Q: What does ML-r²SCAN give for Ba3Se2S2 [No. 13]?
A: The ΔH_f is -2.03 eV atom⁻¹.

Task: estimate the ML-r2SCAN+U result for the lanthanum titanium oxide LaTi3O6 [No. 11].
Answer: ΔH_f -3.34 eV atom⁻¹